About these data: all values are estimated by a machine-learned model of the named method and are neither calculated nor measured. Some random noise has been added.

The entry for interstitial Ru located at the Si(001)/amorphous Al2Ti2O7 boundary (remark: an idealized interface; a learned potential made the glass) records the surrogate r2SCAN bulk-to-interface segregation energy as -0.2 eV.
For reference, the surrogate r2SCAN dopant segregation energy (positive if the dopant prefers the semiconductor interior to every interface site) for one Be atom in place of a host Ge atom at the buried interface of PdGe (MnP type)-covered Ge(001) (remark: an idealized interface) is -0.5 eV.
Within surrogate r2SCAN, the segregation energy per atom (most stable interface position minus a position inside the semiconductor) for one Zn atom in an interstitial position located at the Si(111)/CoSi boundary (remark: an idealized interface) comes to about -1.6 eV.
As for Be substituting for Si located at the Si(110)/PtSn4 boundary (remark: an idealized interface), the energy of segregation (dopant at the optimal interface site minus dopant in the semiconductor) with surrogate r2SCAN comes out at -2.61 eV.
For the interface segregation energy of PdGe on Ge(001) with one Mn atom in an interstitial position at the interface (remark: an idealized interface), surrogate r2SCAN yields -2.3 eV.
